Learned estimates of DFT results for materials that may not exist.

ML-r2SCAN run on Zr2RuAu3 (Cmmm), (010) surface finished: surface energy σ = 1.36 J/m²
ML-r²SCAN+rVV10 with HSE06 band edges run on Ga(010) on MgTiO3(0001) (ilmenite structure) finished: n-SBH = 2.19 eV
ML-r²SCAN+rVV10 run on KCl(001) with a V(110) overlayer (remark: this method failed a lab check) finished: W_sep = 0.46 J/m²
ML-r2SCAN run on a-SiO2/(Ca,B)Ox/a-HfO2 (Ca:B = 75:25 in the interlayer) (remark: a learned potential made the glass; this method failed a lab check; the HfO2 is largely crystalline) finished: Vth change = -0.719 V
ML-r2SCAN run on La2Nb4Ga3 (Cmce) finished: enthalpy of formation = -0.28 eV per atom
ML-r²SCAN with HSE06 band edges run on BaTe (P63mc), K on Ba's site (remark: further charges may be stable) finished: charge-state transition level (0/-1) referenced to the VBM = 0.41 eV
ML-HSE06 run on Na15SbGe8Fe (Cmcm) finished: estimated VBM–CBM gap = 0.28 eV
ML-r²SCAN+rVV10 run on Pd-terminated PdCoO2(0001) with a Pt3Sn(111) overlayer (remark: this method failed a lab check) finished: W_sep = 4.02 J/m²
ML-r²SCAN+rVV10 run on BaAg2SiSe3S (P1) finished: electron effective mass m* = 0.274 m_e
ML-r2SCAN run on iron-palladium-boron-phosphorus metallic glass (47 at.% Fe, 19 at.% Pd, 18 at.% B and 16 at.% P) (remark: a learned potential made the glass) finished: formation energy E_f = -0.09 eV per atom
ML-r²SCAN+rVV10 run on a-Si15.8Hf9.7Al9.3La5.7O31.5N28 (remark: a learned potential made the glass) finished: formation energy E_f = -2.38 eV per atom
an ML model of a dielectric-dependent hybrid with spin–orbit coupling run on β-Ga2O3/β-AlIn0.25Ga0.75O3 on β-Al1.25Ga0.75O3(010) (remark: this method failed a lab check) finished: barrier height for holes going from β-Ga2O3 to β-AlIn0.25Ga0.75O3 = 0.05 eV
ML-RPBE run on ZrUB2Os2Pt4 (Amm2), (013) slab finished: DFT (RPBE) adsorption energy for N* = -1.24 eV
ML-r²SCAN+rVV10 run on CsMgScSe2S (P2/m), Cs–Sc antisite pair, charge: 0 finished: total energy change on exchanging the positions of two nearby atoms = 3.60 eV
ML-r2SCAN run on V2CrFe2CuAl2 (P-4m2) finished: shear modulus G = 95 GPa
ML-r2SCAN run on Ta4GeSi7 (P3212), Ge and Si on each other's sites, charge: 0 finished: total energy change on exchanging the positions of two nearby atoms = 0.02 eV
ML-HSE06 run on Na2S (Fm-3m), F on S's site (remark: further charges may be stable) finished: charge-state transition level (+1/0) referenced to the VBM = 2.99 eV
ML-r²SCAN+D3 run on amorphous cadmium-germanium-arsenic-tellurium (6 at.% Cd, 17 at.% Ge, 26 at.% As and 51 at.% Te) (remark: a learned potential made the glass) finished: estimated band gap excluding tail states = 1.06 eV
ML-r2SCAN run on a-Si20.6Sc11.3La7O46.5N14.7 (remark: a learned potential made the glass) finished: energy of formation = -2.82 eV per atom
ML-r²SCAN+rVV10 run on W3TeS5 (Cmc2_1) finished: shear modulus G = 36.2 GPa
ML-r2SCAN run on HfO2 with a crystalline NbPd metal gate, interfacial oxygen 4.5 nm⁻² (remark: a learned potential made the glass; this method failed a lab check) finished: effective work function = 4.29 eV
an ML model of a learned potential run on amorphous germanium-antimony-selenium (28 at.% Ge, 6 at.% Sb and 66 at.% Se) finished: volumetric mass density = 4.13 g/cm³
ML-r²SCAN, quasi-harmonic to first order run on Ti2VO6 (P42/mnm) finished: r2SCAN-calculated average linear thermal expansivity at room temperature = 8.4 ppm/K
an ML model of a dielectric-dependent hybrid with spin–orbit coupling run on BaTiO3/KSbO3 on Sr0.5Pb0.5SnO3(001) (remark: this method failed a lab check) finished: barrier height for holes going from BaTiO3 to KSbO3 = 0.49 eV